Surrogate-model predictions

CuAl$_{2}$(211) (I4/mcm) on InGaSb$_{2}$(100) (P$\bar{4}$m2) [zincblende (110)] | ML-estimated r2SCAN+rVV10 (remark: this method failed a lab check: work of separation) | work of interfacial separation: 1.1 J/m²